Estimates, from a fitted model

# ML-estimated modulus of rigidity [GPa]; ML-estimated volume per atom [Å^3]; ML-estimated modulus of compression [GPa]; ML-estimated microhardness [GPa]; ML-estimated modulus of elasticity [GPa]
HoBr₀.₄₅I₂.₅₅: 8 40.8 15 0.83 20.8
Ta₂HgS₅ (tantalum mercury sulfide): 21 21.1 47 2.36 54
V₂AlC₀.₉₉W₀.₀₁: 120 11.94 180 8.8 287
SrRbBa₂As₂F₁₇: 16 15.13 33 1.51 40.8
Ti₂SN₂: 90 12.25 180 8.1 225
CaLiAs (calcium lithium arsenide): 39 20.7 46 4.04 88
ordered InSe₀.₇₅S₀.₂₅: 16 27.1 33 1.58 40.8
CaLa₂NiO₅ (calcium lanthanum nickel oxide) [P4/mbm]: 65 13.65 120 6.6 161